Surrogate-model predictions

Compound & Theory & Remark & Separation work [J m⁻²] \\
\hline
rhombohedral Ni$_{3}$Se$_{2}$ (01-12) grown on tetragonal Mo$_{5}$Si$_{3}$ (110) & ML-r2SCAN+rVV10 & - & 2.7 \\
hexagonal Pt$_{2}$B (0001) grown on rhombohedral GeTe (11-20) & ML-r2SCAN+rVV10 & this method failed a lab check: work of separation & 1.76 \\